This document contains no calculations or measurements, only machine-learned estimates of what each named method would give. Some random noise has been added.

For the segregation energy of a substitutional Sn atom at the buried interface of VSi2-covered Si(110) (remark: an idealized interface), surrogate DFT (r2SCAN) yields -0.5 eV.
The surrogate hybrid DFT (HSE06) prediction for the E<sub>b</sub> (neutral defects, positive if bound) of zirconium replacing gallium complexed with carbon replacing antimony in zinc-blende gallium(III) antimonide is 1.79 eV.
Based on surrogate hybrid DFT (HSE06), the interstitial detachment energy (cost of moving the added interstitial far from the cluster, all species neutral) for Si containing one F atom in an interstitial position attached to a vacant site bordered by one Zn in substitutional positions is estimated at 2.9 eV.
The surrogate hybrid DFT (HSE06) number for the incremental interstitial binding energy of the defect in Ge (germanium) made by adding a single N interstitial to a complex of one vacancy and four Al on adjoining lattice sites (remark: all defects neutral) is 6.29 eV.
With surrogate hybrid DFT (HSE06), the association energy (neutral pair from neutral constituents, isolated defects minus complex) for Ag_Ge–Ni_Ge in diamond-cubic germanium (Fd-3m) is 0.4 eV.
Property: interfacial work of separation (both surfaces relaxed, impurity retained by the one that binds it more strongly); system: the Sr(001)/Ti-terminated TiB2(0001) (aluminium diboride type) stack with 4.5e14 atoms/cm² of C between the layers (remark: not checked against measurements); surrogate DFT (r2SCAN) value: about 2.0 J/m^2.
